Surrogate-model predictions

estimated r2SCAN+rVV10 predicts that SrCO3(001)/Ba3As2O8(0001) has a work of separation of 1 J m-2.

estimated r2SCAN+rVV10 gives ThO2(111) (fluorite structure) covered by Pb(111) (remark: this method failed a lab check: a work of adhesion's change between two substrates) a work of separation of 0.4 J m-2.

estimated r2SCAN+rVV10 gives NdPt2(100)/SnSe2(0001) (remark: this method failed a lab check: work of separation) a work of separation of 1.97 J m-2.

estimated r2SCAN+rVV10 gives Sc(0001) on ZnTiO3(0001) (ilmenite structure) (remark: this method failed a lab check: a work of adhesion's change between two substrates) a work of separation of 3.6 J m-2.

estimated r2SCAN+rVV10 predicts that P4/mmm Ba2Nb5O9(001) on Fm-3m Li2Se(110) (remark: this method failed a lab check: work of separation) has a work of separation of 0.76 J m-2.

estimated r2SCAN+rVV10 predicts that Pm-3m TbHg(100) on Fd-3m Si(100) (remark: this method failed a lab check: work of separation) has a work of separation of 3.22 J m-2.

estimated r2SCAN+rVV10 predicts that Cu(100)/PtAl(100) has a work of separation of 3.16 J m-2.

estimated r2SCAN+rVV10 gives P63/mmc Zr3Al3C5(0001) on P-3m1 Ag2BaS2(0001) (remark: this method failed a lab check: work of separation) a work of separation of 1.31 J m-2.

estimated r2SCAN+rVV10 gives PtSb(10-11)/AuSn4(001) a work of separation of 1.8 J m-2.

estimated r2SCAN+rVV10 gives TaN(10-11) [P-6m2]/Co2MnGa(110) a work of separation of 4.28 J m-2.

estimated r2SCAN+rVV10 gives MoN(10-10)/CaS(100) (remark: this method failed a lab check: work of separation) a work of separation of 0.87 J m-2.

estimated r2SCAN+rVV10 predicts that PdTe(0001)/hexagonal NbN(10-11) has a work of separation of 2.92 J m-2.

estimated r2SCAN+rVV10 predicts that Fd-3m PrPt2(110) on P63/mmc Mg(0001) has a work of separation of 2.5 J m-2.

estimated r2SCAN+rVV10 predicts that NbRh3(111)/tetragonal MoO2(101) has a work of separation of 3.38 J m-2.

estimated r2SCAN+rVV10 predicts that Co2FeAl(111)/Cr(100) has a work of separation of 4.55 J m-2.

estimated r2SCAN+rVV10 gives Rb2TeCl6(100)/BaSiF6(10-10) a work of separation of 0.44 J m-2.

estimated r2SCAN+rVV10 predicts that BeTe(110)/TiNiSn(110) has a work of separation of 2.1 J m-2.

estimated r2SCAN+rVV10 gives Ta2O5(100) (B-type pentoxide structure) covered by CuAu(101) (remark: this method failed a lab check: a work of adhesion's change between two substrates) a work of separation of 0.82 J m-2.

estimated r2SCAN+rVV10 gives Ga(010) on LaInO3(001) (orthorhombic perovskite structure) (remark: this method failed a lab check: a work of adhesion's change between two substrates) a work of separation of 1.41 J m-2.

estimated r2SCAN+rVV10 predicts that TiB(001)/Ac(100) has a work of separation of 2.32 J m-2.

estimated r2SCAN+rVV10 gives Au(110)/SrIn2P2(0001) (remark: this method failed a lab check: work of separation) a work of separation of 2.2 J m-2.

estimated r2SCAN+rVV10 gives I41/a HfGeO4(112) on I4/mcm AgAuF4(110) a work of separation of 0.66 J m-2.

estimated r2SCAN+rVV10 gives I4/mmm MoSi2(001) on Fm-3m Pt(111) a work of separation of 4.96 J m-2.

estimated r2SCAN+rVV10 gives La2SiO5(10-1)/RbLuO2(10-14) a work of separation of 0.88 J m-2.

estimated r2SCAN+rVV10 gives Mg-terminated KMgF3(001) (cubic perovskite structure) covered by Sb(0001) (remark: this method failed a lab check: a work of adhesion's change between two substrates) a work of separation of 0.22 J m-2.

estimated r2SCAN+rVV10 gives Fm-3m ZrN(100) on Fm-3m Ag(110) a work of separation of 1.62 J m-2.

estimated r2SCAN+rVV10 predicts that Im-3m Fe(110) on Fm-3m VH2(110) has a work of separation of 4.02 J m-2.

estimated r2SCAN+rVV10 gives LiPb(11-20)/InBi(001) a work of separation of 0.59 J m-2.

estimated r2SCAN+rVV10 predicts that Co2MnGe(110)/Co2MnSn(111) has a work of separation of 4.27 J m-2.

estimated r2SCAN+rVV10 predicts that Pd3S(001)/PbTi3O7(001) (remark: this method failed a lab check: work of separation) has a work of separation of 1.2 J m-2.

estimated r2SCAN+rVV10 gives LaNi2(110)/rhombohedral Ga2O3(01-12) (remark: this method failed a lab check: work of separation) a work of separation of 2.47 J m-2.

estimated r2SCAN+rVV10 gives Pt(110)/Ho(0001) a work of separation of 5.65 J m-2.